La4N2Te3 in C2/m, T = 300 K
functional: ML-r2SCAN+rVV10
lattice contribution to thermal conductivity in the isotopically pure limit: 2.47 W/m-K

ordered Na0.4Li1.6O in C2/m, T = 300 K
functional: ML-DFT (r2SCAN)
lattice contribution to thermal conductivity in the isotopically pure limit: 4.3 W/m-K

Ba2H2TlF12 in P-1, T = 300 K
functional: ML-DFT (r2SCAN)
lattice contribution to thermal conductivity in the isotopically pure limit: 0.87 W/m-K

ZrAu2Te3 in C2/m, T = 300 K
functional: ML-r2SCAN+rVV10
lattice contribution to thermal conductivity in the isotopically pure limit: 0.97 W/m-K

CuCdAlTe3 in Cm, at 300 K
functional: ML-r2SCAN+rVV10
lattice contribution to thermal conductivity in the isotopically pure limit: 5.6 W/m-K

VCeO3 in P63cm, T = 300 K
functional: ML-r2SCAN+U
lattice contribution to thermal conductivity in the isotopically pure limit: 7.6 W/m-K

KLaSe2 in Fd-3m, temperature: 300
functional: ML-r2SCAN+rVV10
isotopically pure average lattice thermal conductivity at 300 K (r2SCAN, BTE): 3.4 W/m-K

HgAlGeS4 in C2/m, T = 300 K
functional: ML-DFT (r2SCAN)
lattice contribution to thermal conductivity in the isotopically pure limit: 1.37 W/m-K

LuNaAs2O7 in C2, T = 300 K
functional: ML-DFT (r2SCAN)
lattice contribution to thermal conductivity in the isotopically pure limit: 1.50 W/m-K

Cs2Cd3Te4 in Ibam, temperature: 300
functional: ML-r2SCAN+rVV10
isotopically pure average lattice thermal conductivity at 300 K (r2SCAN, BTE): 0.51 W/m-K

CrLiH4 in Imma, T = 300 K
functional: ML-r2SCAN+U
lattice contribution to thermal conductivity in the isotopically pure limit: 11.3 W/m-K

LaAcAtIO2 in R-3
functional: ML-r2SCAN+rVV10
isotopically pure average lattice thermal conductivity at 300 K (r2SCAN, BTE): 2.85 W/m-K

Ge9S8 in P1, at 300 K
functional: ML-DFT (r2SCAN)
lattice contribution to thermal conductivity in the isotopically pure limit: 2.93 W/m-K

YNaGeS4 in P42/m, T = 300 K
functional: ML-r2SCAN+rVV10
lattice contribution to thermal conductivity in the isotopically pure limit: 1.16 W/m-K

LiLaBaTe3 in Cmcm, T = 300 K
functional: ML-r2SCAN+rVV10
lattice contribution to thermal conductivity in the isotopically pure limit: 1.48 W/m-K

AgMo2As2AuO12 in P63mc, T = 300 K
functional: ML-r2SCAN+U
lattice contribution to thermal conductivity in the isotopically pure limit: 1.22 W/m-K